Surrogate-model predictions

Task: estimate the surrogate r2SCAN+rVV10 result for TaN-terminated tungsten carbide-type TaN(10−11) with a Pb(111) overlayer (remark: this method has passed no lab check, and failed one on pairs that react).
Answer: separation work 1.64 J m⁻²

Task: estimate the surrogate r2SCAN+rVV10 result for TiRe(110) on FePt(101).
Answer: ideal work of separation (W_sep) 4.78 J m⁻²

Task: estimate the surrogate r2SCAN+rVV10 result for Pm-3m ScAl3(110) on P4/mmm NbIr(110).
Answer: ideal work of separation (W_sep) 4.06 J m⁻²

Task: estimate the surrogate r2SCAN+rVV10 result for PmPo(100) on Co2MnSn(100).
Answer: ideal work of separation (W_sep) 2.44 J m⁻²